DyNb₂Sb₃Zr₃ (P4/nmm) was studied in ML-r2SCAN+rVV10 (remark: 4f levels left out), where its estimated band gap equals 0.00 eV.
Within ML-r²SCAN, an amorphous SiO₂–HfO₂ dielectric stack incorporating a layer of Ce–Gd–O with cation fractions of 75% Ce and 25% Gd (remark: a learned potential made the glass; this method failed a lab check; the HfO2 is largely crystalline) is found to have a threshold shift of -0.478 V.
Within ML-r2SCAN+rVV10, La at infinite dilution in P (R-3m) is found to have a heat of solution from its element of -0.51 eV.
Within ML-HSE06, BaSe₇SrV₂ (Pnma) is found to have an estimated band gap of 1.24 eV.